Estimates, from a fitted model

# ML-estimated band gap [eV]; ML-estimated shear modulus μ [GPa]; ML-estimated heat of formation [eV/atom]; ML-estimated melting point T_m [K]; ML-estimated incompressibility [GPa]
Ag$_3$PbP$_{0.9}$Sb$_{2.1}$Se$_7$ 1.25 12 -0.23 824 35
Ti$_9$La$_4$Si$_4$O$_{30}$ 3.16 66 -3.4 1880 140
lithium neodymium gold sulfide (LiNd$_4$AuS$_8$) 1.99 32 -1.9 1547 69
strontium tantalum zinc oxide (Sr$_3$Ta$_2$ZnO$_9$) 4.47 64 -3.1 2079 150
Cu$_2$Zn$_{0.64}$Hg$_{0.36}$SnS$_4$ (space group #82) 1.21 28 -0.51 1217 69
LaNbTe0.95W0.05O6 3.80 37 -2.7 1555 80
LaTa$_{2.87}$Sb$_{0.13}$O$_9$ 3.82 100 -3.2 2121 190
PdSe$_{1.6}$S$_{0.4}$ 0.61 21 -0.27 962 42
Te$_{0.08}$Mn$_{3.92}$Ta$_2$O$_9$ 3.34 58 -2.6 1795 150
WO$_{1.51}$Se$_{0.49}$ 1.28 71 -1.7 1881 130
K$_2$TeWO$_6$ 3.78 20 -2.0 1064 38
potassium gadolinium zinc telluride (KGdZnTe$_3$) 1.98 13 -1.2 1302 23
GdSbBiClO$_4$ 2.19 38 -2.2 1327 75
Sr$_2$As$_2$S$_5$ 2.25 18 -1.2 1037 33
PbTe0.14Se0.86 0.18 26 -0.47 1275 50
CuKGeSe$_3$ 1.52 13 -0.66 875 25
CaGeP$_2$S$_8$ 2.98 14 -0.72 984 28
mercury yttrium silver sulfide (HgYAgS$_3$) 2.23 21 -1.1 1215 55
Cs$_2$Ge$_2$Be$_3$Se$_8$ 2.46 15 -0.9 1121 23
PdSr$_2$Al$_{0.99}$Sb$_{0.01}$O$_4$F 2.27 64 -2.9 1822 120
barium iron lead nitride (Ba$_6$FePb$_2$N$_6$) 0.49 21 -0.67 1205 46
beryllium mercury selenide (Be$_{0.6}$Hg$_{0.4}$Se) 1.90 29 -0.59 1257 69
sodium gadolinium selenide (NaGdSe$_2$) 3.02 24 -1.9 1669 40
Y4AlTlS8 2.61 28 -2.0 1535 60